Q: What does ML-RPBE give for the Y3GaO6(110) surface [Cmc2_1]?
A: The E_ad of N using RPBE is 2.4 eV.